Estimated by a model fitted to DFT

At the ML-r2SCAN+rVV10 level, P-6m2 LiPd(10-10) on P-3m1 Ge2Sb2Te5(0001) (remark: this method failed a lab check: work of separation) shows a W_sep of 1.43 J/m^2.
At the ML-r2SCAN+rVV10 level, P6/mmm MgB2(10-10) on P6/mmm NbB2(10-11) shows a W_sep of 3.3 J/m^2.
According to ML-r2SCAN+rVV10, I41md TaAs(103) on Immm K2PtS2(011) (remark: this method failed a lab check: work of separation) has a W_sep of 0.43 J/m^2.
According to ML-r2SCAN+rVV10, CrB-type NiB (010) on an α-Pt2Si (101) substrate has a W_sep of 2.53 J/m^2.
According to ML-r2SCAN+rVV10, a Ce (111) coating on MnP-structured NiSi (210) (remark: this method has passed no lab check, and failed one on pairs that react) has a W_sep of 3.33 J/m^2.
According to ML-r2SCAN+rVV10, monoclinic NbAs2 (20-1) on a β-Mn-type Mo3Al2C (100) substrate has a W_sep of 2.8 J/m^2.
According to ML-r2SCAN+rVV10, Pm-3m PrHg(110) on P2/c InNbO4(110) (remark: this method failed a lab check: work of separation) has a W_sep of 2.36 J/m^2.
At the ML-r2SCAN+rVV10 level, hexagonal NdGa2 (10-12) on an orthorhombic PtGeSe (100) substrate (remark: this method failed a lab check: work of separation) shows a W_sep of 2.17 J/m^2.